1. W3Zr on a-ZrO2, interfacial oxygen 2 nm⁻²: ML-DFT (r2SCAN) (remark: a learned potential made the glass) unrelaxed interfacial separation energy per unit area 3.83 J m-2
2. crystalline Cu3Ni on a-Al2O3: ML-DFT (r2SCAN) (remark: a learned potential made the glass) unrelaxed interfacial separation energy per unit area 1.00 J m-2
3. crystalline MoNbC2 on a-HfO2: ML-DFT (r2SCAN) (remark: a learned potential made the glass) unrelaxed interfacial separation energy per unit area 1.37 J m-2
4. crystalline VNiC2 on a-ZrO2: ML-DFT (r2SCAN) (remark: a learned potential made the glass) unrelaxed interfacial separation energy per unit area 1.62 J m-2
5. crystalline WZrC2 on a-HfO2, interfacial oxygen 7 nm⁻²: ML-DFT (r2SCAN) (remark: a learned potential made the glass) unrelaxed interfacial separation energy per unit area 2.52 J m-2
6. crystalline TaZrC2 on a-ZrO2, interfacial oxygen 4.5 nm⁻²: ML-DFT (r2SCAN) (remark: a learned potential made the glass) unrelaxed interfacial separation energy per unit area 3.70 J m-2
7. V3Al on amorphous Al2O3: ML-DFT (r2SCAN) (remark: a learned potential made the glass) unrelaxed interfacial separation energy per unit area 2.00 J m-2
8. Zn3Ga on a-SiO2: ML-DFT (r2SCAN) (remark: a learned potential made the glass) unrelaxed interfacial separation energy per unit area 0.16 J m-2
9. Al3Cd on a-HfO2, interfacial oxygen 4.5 nm⁻²: ML-DFT (r2SCAN) (remark: a learned potential made the glass) unrelaxed interfacial separation energy per unit area 3.23 J m-2
10. ScNi on a-SiO2: ML-DFT (r2SCAN) (remark: a learned potential made the glass) unrelaxed interfacial separation energy per unit area 2.41 J m-2
11. crystalline Zr3Nb on a-ZrO2: ML-DFT (r2SCAN) (remark: a learned potential made the glass) unrelaxed interfacial separation energy per unit area 4.27 J m-2
12. W3Zn on a-ZrO2, interfacial oxygen 2 nm⁻²: ML-DFT (r2SCAN) (remark: a learned potential made the glass) unrelaxed interfacial separation energy per unit area 2.96 J m-2
13. largely disordered TlZn on a-ZrO2, interfacial oxygen 4.5 nm⁻²: ML-DFT (r2SCAN) (remark: a learned potential made the glass) unrelaxed interfacial separation energy per unit area 2.67 J m-2
14. largely disordered CdZr on a-ZrO2: ML-DFT (r2SCAN) (remark: a learned potential made the glass) unrelaxed interfacial separation energy per unit area 3.22 J m-2
15. crystalline Ta3NbC4 on a-HfO2, interfacial oxygen 2 nm⁻²: ML-DFT (r2SCAN) (remark: a learned potential made the glass) unrelaxed interfacial separation energy per unit area 3.71 J m-2
16. Ba3Os on a-Al2O3: ML-DFT (r2SCAN) (remark: a learned potential made the glass) unrelaxed interfacial separation energy per unit area 2.16 J m-2
17. crystalline TaN on a-HfSiO4: ML-DFT (r2SCAN) (remark: a learned potential made the glass) unrelaxed interfacial separation energy per unit area 0.75 J m-2
18. Au3Si on amorphous HfO2: ML-DFT (r2SCAN) (remark: a learned potential made the glass) unrelaxed interfacial separation energy per unit area 1.36 J m-2
19. crystalline PdRu on a-HfO2: ML-DFT (r2SCAN) (remark: a learned potential made the glass) unrelaxed interfacial separation energy per unit area 1.39 J m-2
20. crystalline W3MoN4 on a-Al2O3, interfacial oxygen 7 nm⁻²: ML-DFT (r2SCAN) (remark: a learned potential made the glass) unrelaxed interfacial separation energy per unit area 3.07 J m-2
21. LuPd on a-HfO2: ML-DFT (r2SCAN) (remark: a learned potential made the glass) unrelaxed interfacial separation energy per unit area 3.03 J m-2
22. ScSb on amorphous Al2O3: ML-DFT (r2SCAN) (remark: a learned potential made the glass) unrelaxed interfacial separation energy per unit area 1.52 J m-2
23. crystalline Mo3ZrC4 on a-ZrO2: ML-DFT (r2SCAN) (remark: a learned potential made the glass) unrelaxed interfacial separation energy per unit area 1.82 J m-2
24. CuPt on a-Al2O3, interfacial oxygen 4.5 nm⁻²: ML-DFT (r2SCAN) (remark: a learned potential made the glass) unrelaxed interfacial separation energy per unit area 2.00 J m-2
25. Sc3Zn on amorphous HfO2 with 4.5 O/nm² between them: ML-DFT (r2SCAN) (remark: a learned potential made the glass) unrelaxed interfacial separation energy per unit area 3.97 J m-2
26. crystalline OsNbN2 on amorphous Al2O3: ML-DFT (r2SCAN) (remark: a learned potential made the glass) unrelaxed interfacial separation energy per unit area 1.31 J m-2
27. TiCo on a-ZrO2: ML-DFT (r2SCAN) (remark: a learned potential made the glass) unrelaxed interfacial separation energy per unit area 3.65 J m-2
28. GaCa on amorphous HfO2: ML-DFT (r2SCAN) (remark: a learned potential made the glass) unrelaxed interfacial separation energy per unit area 2.56 J m-2
29. Si3Mg on amorphous ZrO2: ML-DFT (r2SCAN) (remark: a learned potential made the glass) unrelaxed interfacial separation energy per unit area 2.19 J m-2
30. crystalline Hf3TaN4 on a-HfO2, interfacial oxygen 4.5 nm⁻²: ML-DFT (r2SCAN) (remark: a learned potential made the glass) unrelaxed interfacial separation energy per unit area 5.43 J m-2
31. PtBi on a-HfO2: ML-DFT (r2SCAN) (remark: a learned potential made the glass) unrelaxed interfacial separation energy per unit area 0.21 J m-2
32. crystalline Ir3Tc on amorphous ZrO2: ML-DFT (r2SCAN) (remark: a learned potential made the glass) unrelaxed interfacial separation energy per unit area 1.87 J m-2